Rough figures, taken from calculations and perturbed at random

Task: estimate the approximate HSE06 result for Ge atom at an interstitial site [+4] in α-Al2O3.
Answer: energy barrier for diffusion (excluding formation) (in all three dimensions) 3.3 eV